Machine-learning estimates, not calculations

estimated r2SCAN+rVV10 run on P63/mmc Nb2AlC(10-10) on Fm-3m ZrN(100) finished: interfacial work of separation = 1.61 J/m^2
estimated r2SCAN+rVV10 run on Ti6Ge5(010) grown on LaCuO3(11-20) finished: interfacial work of separation = 5.04 J/m^2
estimated r2SCAN+rVV10 run on P4/mmm TiAl(001) on P63/mcm Nb5N6(10-10) finished: interfacial work of separation = 4.68 J/m^2
estimated r2SCAN+rVV10 run on LiI(100) grown on zinc-blende BN(110) finished: interfacial work of separation = 0.26 J/m^2
estimated r2SCAN+rVV10 run on MgCu2(100) grown on Rb2PtCl6(111) (remark: this method failed a lab check: work of separation) finished: interfacial work of separation = 1.04 J/m^2
estimated r2SCAN+rVV10 run on Ta2Si(101) grown on SrMg2As2(0001) (remark: this method failed a lab check: work of separation) finished: interfacial work of separation = 1.84 J/m^2
estimated r2SCAN+rVV10 run on NbPd3(001) grown on ScB2(11-20) finished: interfacial work of separation = 4.53 J/m^2
estimated r2SCAN+rVV10 run on NbSe2(0001) grown on CaO2H2(0001) (remark: this method failed a lab check: work of separation) finished: interfacial work of separation = 0.35 J/m^2
estimated r2SCAN+rVV10 run on Mo2B(101) grown on Sn(101) finished: interfacial work of separation = 2.97 J/m^2
estimated r2SCAN+rVV10 run on V3Si(110) grown on Bi(01-12) finished: interfacial work of separation = 2.75 J/m^2
estimated r2SCAN+rVV10 run on YbPd(111) grown on UO3(100) (remark: this method failed a lab check: work of separation) finished: interfacial work of separation = 2.51 J/m^2
estimated r2SCAN+rVV10 run on P4/mmm Ba2Nb5O9(001) on P63/mmc VP(10-10) finished: interfacial work of separation = 1.22 J/m^2
estimated r2SCAN+rVV10 run on AlInN2(100) [wurtzite (11-20)] grown on BiFeO3(11-20) finished: interfacial work of separation = 3.19 J/m^2
estimated r2SCAN+rVV10 run on Sr(001) on SrO-ended SrTiO3(001) (cubic perovskite structure) (remark: this method failed a lab check: a work of adhesion's change between two substrates) finished: interfacial work of separation = 0.54 J/m^2
estimated r2SCAN+rVV10 run on Fd-3m LiGa(111) on I-42d CuPN2(110) (remark: this method failed a lab check: work of separation) finished: interfacial work of separation = 1.95 J/m^2
estimated r2SCAN+rVV10 run on MnPt(001) grown on Ba3In2O6(001) (remark: this method failed a lab check: work of separation) finished: interfacial work of separation = 1.48 J/m^2